About these data: all values are estimated by a machine-learned model of the named method and are neither calculated nor measured. Some random noise has been added.

For the interfacial segregation energy for Al at a site normally held by Si where NbGe2 (CrSi2 type) meets Si(111) (remark: an idealized interface), the ML-r2SCAN value is about -1.18 eV.
As for an extra Co atom between lattice sites at the interface of BaGe on Si(111) (remark: an idealized interface), the dopant segregation energy (positive if the dopant prefers the semiconductor interior to every interface site) with ML-r2SCAN comes out at about -1.37 eV.
This section concerns a single F atom replacing O and Na at a site normally held by Ce on neighbouring sites in CeO2, whose pair stabilization energy (energy saved by combining two neutral defects into a neutral complex) in ML-HSE06 is 3.43 eV.
The ML-r2SCAN result for the impurity-modified work of separation of Sb(0001) on Si-ended W5Si3-type W5Si3(110) with 8.2 atoms of Mn per square nanometre between them (remark: not checked against measurements) is about 2.1 J/m2.
Density functional theory with ML-r2SCAN+rVV10 puts the relaxed film-substrate work of separation for Cu(001) deposited over 1.0e15 F atoms per square centimetre on V2C(111) (ζ-Fe2N structure) (remark: this method has passed no lab check, and failed one on pairs that react) at 0.6 J/m2.
Q: What is the ML-HSE06 interstitial trapping energy (energy before capture minus energy after, neutral charge states throughout) for a vacancy whose nearest neighbours include three B in germanium after capturing one Zr atom in an interstitial position? A: 4.7 eV.
The ML-HSE06 result for the binding energy (cost of moving the two defects far apart, all species neutral) of an interstitial S atom next to Mg occupying one Sr site in SrTiO3 is 2.0 eV.
As for the nearest-neighbour configuration of an interstitial Hf atom and Na substituting for In in In0.5Ga0.5As, with In and Ga in alternate (001) planes (the real alloy is mostly random), the pair binding energy (energy of the isolated neutral defects minus that of the neutral pair) with ML-HSE06 comes out at 2.2 eV.
The table lists the ML-r2SCAN+rVV10 relaxed interfacial work of separation for TiN(110) (rock salt structure) covered first with 5.3 atoms of C per square nanometre and then with Cr(110) (remark: this method has passed no lab check, and failed one on pairs that react) as 2.8 J/m².
Turning to F at an interstitial site with Ba substituting for Ge as its nearest neighbour in SiGe, ordered as zinc blende (the real alloy is random), the ML-HSE06 pair binding energy (energy of the isolated neutral defects minus that of the neutral pair) amounts to 1.7 eV.
The ML-r2SCAN+rVV10 functional places the relaxed work of separation for a film of Co(0001) on Al-ended 211 MAX-type V2AlC(0001) with a sheet density of 8.0e14 O atoms per cm² at the interface (remark: this method has passed no lab check, and failed one on pairs that react) at about 1.7 J/m2.
Method: ML-HSE06; property: binding energy (energy released when two neutral defects form a neutral pair); structure: a complex of Re substituting for Si and one Li atom in an interstitial position at nearest-neighbour separation in Si (Fd-3m); value: about 1.41 eV.
At the ML-r2SCAN level, the solute segregation energy (energy with the dopant at its preferred interface site less that with it in the semiconductor) for Pt at an interstitial site where LaGe meets Si(111) (remark: an idealized interface) is -2.47 eV.
The relaxed separation energy per unit area that ML-r2SCAN assigns to the Cu(111)/Ti2N(111) (anti-rutile structure) boundary decorated with 12.5 atoms of F per square nanometre (remark: not checked against measurements) is 0.3 J/m².
In this work, the interfacial dopant segregation energy for interstitial Sc at the plane of contact between Pt2Ge and Si(111) (remark: an idealized interface) at the ML-r2SCAN level is about -3.15 eV.
The segregation energy (energy change on moving the dopant from inside the semiconductor to its most stable interface site) for an extra N atom between lattice sites at an interface site in the amorphous Hf0.5Zr0.5O1.45N0.36/Si(001) stack (remark: an idealized interface; a learned potential made the glass), according to ML-r2SCAN, is about -1.3 eV.
In this work, the best-site segregation energy for B occupying one Ge site at the interface of V3Ge on Ge(110) (remark: an idealized interface) at the ML-r2SCAN level is -0.5 eV.
